Output of a DFT surrogate (not first-principles results)

ML-r²SCAN run on Sc₃PS₃(100) surface in Pm3̄m, no. 221 finished: work function = 4.47 eV
an ML model of a dielectric-dependent hybrid + spin-orbit coupling run on LaScO3/Ba0.5Pb0.5HfO3 on KTaO3(001) (remark: this method failed a lab check) finished: valence band offset (LaScO₃ relative to Ba₀.₅Pb₀.₅HfO₃) = -0.45 eV